| formula | space group | case | method | ionization potential [eV] |
|---|---|---|---|---|
| Sn2AsRuO4F16 | P-1 | (012) surface, from the bulk band edges | ML-HSE06 | 10.46 |
| Sr2ZnCoO4 | P63/mmc | (10-10) surface, from the bulk band edges | ML-HSE06 | 4.57 |